# Estimates from a network trained on simulations for real and hypothetical materials (not simulated directly)

formula; space group; method; electronic dielectric constant
monoclinic Bi2Tl2AlK2F15; #4; ML-r2SCANh; 2.60